Learned estimates of DFT results for known or invented materials (not simulated directly).

When a K0.5Na0.5Ta0.25Nb0.75O3/LaScO3 heterostructure, pseudomorphic on SrTiO3(001) is calculated with an ML model of a dielectric-dependent hybrid with spin–orbit coupling (remark: this method failed a lab check), the VBO (K0.5Na0.5Ta0.25Nb0.75O3 relative to LaScO3) is -0.14 eV. We ran an ML model of a dielectric-dependent hybrid with spin–orbit coupling on CaZrO3/SrHf0.25Ti0.75O3 on LaScO3(001) (remark: this method failed a lab check) and found that its VBO (CaZrO3 relative to SrHf0.25Ti0.75O3) is -0.63 eV. When a β-Al1.25In0.25Ga0.5O3/β-Al1.25In0.5Ga0.25O3 heterostructure, pseudomorphic on β-Ga2O3(001) is calculated with an ML model of a dielectric-dependent hybrid with spin–orbit coupling (remark: this method failed a lab check), the VBO (β-Al1.25In0.25Ga0.5O3 relative to β-Al1.25In0.5Ga0.25O3) is -0.12 eV. When KNbO3/PbSnO3 on SrTiO3(001) is calculated with an ML model of a dielectric-dependent hybrid with spin–orbit coupling (remark: this method failed a lab check), the VBO (KNbO3 relative to PbSnO3) is -0.56 eV. When a KSb0.5Ta0.5O3/Pb0.5Ba0.5TiO3 heterostructure, pseudomorphic on Ba0.5Pb0.5TiO3(001) is calculated with an ML model of a dielectric-dependent hybrid with spin–orbit coupling (remark: this method failed a lab check), the VBO (KTa0.5Sb0.5O3 relative to Ba0.5Pb0.5TiO3) is -1.42 eV. We ran an ML model of a dielectric-dependent hybrid with spin–orbit coupling on a β-Ga1.75Al0.25O3/β-Al2Se3 heterostructure, pseudomorphic on β-Ga2O3(001) (remark: this method failed a lab check) and found that its VBO (β-Al0.25Ga1.75O3 relative to β-Al2Se3) is -0.28 eV. When a β-Ga1.25Al0.75O3/β-Ga1.5In0.5O3 heterostructure, pseudomorphic on β-Al1.25In0.5Ga0.25O3(001) is calculated with an ML model of a dielectric-dependent hybrid with spin–orbit coupling (remark: this method failed a lab check), the VBO (β-Al0.75Ga1.25O3 relative to β-In0.5Ga1.5O3) is -0.14 eV. We ran an ML model of a dielectric-dependent hybrid with spin–orbit coupling on a β-AlGa0.75In0.25O3/β-Ga2O3 heterostructure, pseudomorphic on β-Al1.25Ga0.75O3(010) (remark: this method failed a lab check) and found that its VBO (β-AlIn0.25Ga0.75O3 relative to β-Ga2O3) is -0.03 eV. We ran an ML model of a dielectric-dependent hybrid with spin–orbit coupling on a SrSnO3/LaGaO3 heterostructure, pseudomorphic on SrTiO3(001) (remark: this method failed a lab check) and found that its VBO (SrSnO3 relative to LaGaO3) is -0.63 eV. When β-Al1.25In0.25Ga0.5O3/β-Al1.25Ga0.75O3 on β-Al0.5Ga1.5O3(001) is calculated with an ML model of a dielectric-dependent hybrid with spin–orbit coupling (remark: this method failed a lab check), the VBO (β-Al1.25In0.25Ga0.5O3 relative to β-Al1.25Ga0.75O3) is 0.03 eV. We ran an ML model of a dielectric-dependent hybrid with spin–orbit coupling on a LaSc0.25Al0.75O3/CaZrO3 heterostructure, pseudomorphic on Na0.5Ag0.5SbO3(001) (remark: this method failed a lab check) and found that its VBO (LaAl0.75Sc0.25O3 relative to CaZrO3) is 0.42 eV. We ran an ML model of a dielectric-dependent hybrid with spin–orbit coupling on β-In0.25Ga1.75O3/β-Al1.25In0.5Ga0.25O3 on β-Al0.5In0.5GaO3(−201) (remark: this method failed a lab check) and found that its VBO (β-In0.25Ga1.75O3 relative to β-Al1.25In0.5Ga0.25O3) is 0.12 eV. When a β-AlGa0.75In0.25O3/β-Ga1.75In0.25O3 heterostructure, pseudomorphic on β-AlGaO3(010) is calculated with an ML model of a dielectric-dependent hybrid with spin–orbit coupling (remark: this method failed a lab check), the VBO (β-AlIn0.25Ga0.75O3 relative to β-In0.25Ga1.75O3) is -0.06 eV. When a Ca0.5Ba0.5TiO3/PbTi0.5Sn0.5O3 heterostructure, pseudomorphic on LaGaO3(001) is calculated with an ML model of a dielectric-dependent hybrid with spin–orbit coupling (remark: this method failed a lab check), the VBO (Ba0.5Ca0.5TiO3 relative to PbSn0.5Ti0.5O3) is -0.77 eV. We ran an ML model of a dielectric-dependent hybrid with spin–orbit coupling on a K0.5Na0.5Ta0.5Sb0.5O3/CaSnO3 heterostructure, pseudomorphic on SrSnO3(001) (remark: this method failed a lab check) and found that its VBO (K0.5Na0.5Ta0.5Sb0.5O3 relative to CaSnO3) is 0.26 eV. When a β-Ga1.25Al0.75O3/β-Ga1.5In0.5O3 heterostructure, pseudomorphic on β-Ga2O3(010) is calculated with an ML model of a dielectric-dependent hybrid with spin–orbit coupling (remark: this method failed a lab check), the VBO (β-Al0.75Ga1.25O3 relative to β-In0.5Ga1.5O3) is -0.02 eV. We ran an ML model of a dielectric-dependent hybrid with spin–orbit coupling on β-Ga2O3/β-Al1.5Ga0.5O3 on β-Al0.75Ga1.25O3(001) (remark: this method failed a lab check) and found that its VBO (β-Ga2O3 relative to β-Al1.5Ga0.5O3) is 0.29 eV. We ran an ML model of a dielectric-dependent hybrid with spin–orbit coupling on a β-Ga1.25Al0.75O3/β-Al0.25In0.5Ga1.25O3 heterostructure, pseudomorphic on β-Ga2O3(−201) (remark: this method failed a lab check) and found that its VBO (β-Al0.75Ga1.25O3 relative to β-Al0.25In0.5Ga1.25O3) is -0.47 eV. When BaSnO3/Sr0.5Pb0.5Hf0.75Ge0.25O3 on SrHf0.5Sn0.5O3(001) is calculated with an ML model of a dielectric-dependent hybrid with spin–orbit coupling (remark: this method failed a lab check), the VBO (BaSnO3 relative to Sr0.5Pb0.5Hf0.75Ge0.25O3) is -1.36 eV. When a PbSnO3/Ca0.5Ba0.5HfO3 heterostructure, pseudomorphic on LaAl0.25In0.75O3(001) is calculated with an ML model of a dielectric-dependent hybrid with spin–orbit coupling (remark: this method failed a lab check), the VBO (PbSnO3 relative to Ba0.5Ca0.5HfO3) is 0.86 eV. When a SrHfO3/Ba0.5Pb0.5Zr0.75Ti0.25O3 heterostructure, pseudomorphic on La0.5Bi0.5Al0.25In0.75O3(001) is calculated with an ML model of a dielectric-dependent hybrid with spin–orbit coupling (remark: this method failed a lab check), the VBO (SrHfO3 relative to Ba0.5Pb0.5Zr0.75Ti0.25O3) is -1.04 eV. We ran an ML model of a dielectric-dependent hybrid with spin–orbit coupling on a La0.5Y0.5Al0.25Sc0.75O3/BiScO3 heterostructure, pseudomorphic on SrTiO3(001) (remark: this method failed a lab check) and found that its VBO (La0.5Y0.5Al0.25Sc0.75O3 relative to BiScO3) is -1.05 eV. We ran an ML model of a dielectric-dependent hybrid with spin–orbit coupling on a LaY0.5In0.5O3/SrHfO3 heterostructure, pseudomorphic on BaSn0.5Ge0.5O3(001) (remark: this method failed a lab check) and found that its VBO (LaIn0.5Y0.5O3 relative to SrHfO3) is 0.55 eV. When a β-Al1.5In0.25Ga0.25O3/β-Al0.5In0.25Ga1.25O3 heterostructure, pseudomorphic on β-Ga2O3(010) is calculated with an ML model of a dielectric-dependent hybrid with spin–orbit coupling (remark: this method failed a lab check), the VBO (β-Al1.5In0.25Ga0.25O3 relative to β-Al0.5In0.25Ga1.25O3) is -0.29 eV.